# A fitted model's guesses (not simulated directly)

MgZn2N2 [P-3m1] by ML-DFT (r2SCAN) → static relative permittivity 33.8
Ca2ZnAs2 (calcium zinc arsenide) [#7] by ML-DFT (r2SCAN) → static relative permittivity 18.0
LiBaB3S6 [#9] by ML-DFT (r2SCAN) → static relative permittivity 7.0
PmScAlSbO7 [#1] by ML-DFT (r2SCAN) → static relative permittivity 16.3
In4SnS4 (indium tin sulfide) [#205] by ML-r2SCAN+rVV10 → static relative permittivity 11.8
MgHfSnO5 (magnesium hafnium tin oxide) [#15] by ML-DFT (r2SCAN) → static relative permittivity 14.6
La4FeGa3O12 (lanthanum iron gallium oxide) [#167] by ML-r2SCAN+U and HSE06 → static relative permittivity 34.5
gadolinium scandium oxide [#141] by ML-PBE0 → static relative permittivity 27.4
Pb3O2(SO4) [P21/m] by ML-r2SCAN and r2SCAN+rVV10 → static relative permittivity 20.1
Sc3BeCrS7 (scandium beryllium chromium sulfide) [#173] by ML-r2SCAN and HSE06 → static relative permittivity 15.8
Ba2Al3Sn2BSe12 [#12] by ML-DFT (r2SCAN) → static relative permittivity 13.4
Li4Cu2TiSnO8 [#2] by ML-r2SCAN+U, with HSE06's ε∞ → static relative permittivity 22.9
Zn8Se7O [F-43m] by ML-DFT (r2SCAN) → static relative permittivity 10.6
Sr2Cu2O3 (strontium copper oxide) [#12] by ML-r2SCANh → static relative permittivity 7.9
Li7Sb7PdF44 [#62] by ML-DFT (r2SCAN) → static relative permittivity 5.07
NH4I3 [#62] by ML-DFT (r2SCAN) → static relative permittivity 12.3
bismuth sulphide [#148] by ML-DFT (r2SCAN) → static relative permittivity 45.8
LiTlCrO4 (lithium thallium chromium oxide) [#15] by ML-r2SCAN+U, with HSE06's ε∞ → static relative permittivity 14.7
Li3Ti2V2Ag3O20 [#31] by ML-r2SCAN+U, with HSE06's ε∞ → static relative permittivity 15.7
salt of tartar [#15] by ML-DFT (r2SCAN) → static relative permittivity 6.13
CdBeS2 (cadmium beryllium sulfide) [#122] by ML-DFT (r2SCAN) → static relative permittivity 8.8
Sc2TiO5 [C2/c] by ML-DFT (r2SCAN) → static relative permittivity 42.4
AlGeO2N [#9] by ML-DFT (r2SCAN) → static relative permittivity 7.3
C10H10O6 [#31] by ML-hybrid DFT (HSE06) → static relative permittivity 3.79
CaMg3GeN4 [#88] by ML-r2SCANh → static relative permittivity 14.0
CsYHgO3 (cesium yttrium mercury oxide) [#63] by ML-r2SCAN and r2SCAN+rVV10 → static relative permittivity 10.8
BaBe2Si2O7 [#31] by ML-DFT (r2SCAN) → static relative permittivity 9.2
EuBeAlGe2O8 [#164] by ML-hybrid DFT (HSE06) → static relative permittivity 10.0
TlCuHfSe3 [Cmcm] by ML-r2SCAN and r2SCAN+rVV10 → static relative permittivity 42.6
Na2ZnTiS4 (sodium zinc titanium sulfide) [#82] by ML-DFT (r2SCAN) → static relative permittivity 8.6
BaZnGe2O6 [#196] by ML-DFT (r2SCAN) → static relative permittivity 10.5
Ca2VO3 [P-3m1] by ML-r2SCAN+U, with HSE06's ε∞ → static relative permittivity 10.4